Surrogate-model predictions for known or invented materials:

Formula, Space group, Method, Predicted band gap [eV]
Ca2Si33Ge2C31, Cmce, ML-DFT (r2SCAN), 1.1